Output of a DFT surrogate for known or invented materials

[ML-r²SCAN] largely disordered AgZr on amorphous ZrO2 (remark: a learned potential made the glass; this method failed a lab check): EWF = 3.62 eV
[ML-r²SCAN] largely disordered Rh3Y/a-Al2O3 stack, with 7 O/nm² at the interface (remark: a learned potential made the glass; this method failed a lab check): EWF = 4.88 eV
[ML-r²SCAN] largely disordered Y3Rh/a-Al2O3 stack, with 7 O/nm² at the interface (remark: a learned potential made the glass; this method failed a lab check): EWF = 3.13 eV
[ML-r²SCAN] IrLa/a-Al2O3 stack, with 2 O/nm² at the interface (remark: a learned potential made the glass; this method failed a lab check): EWF = 3.31 eV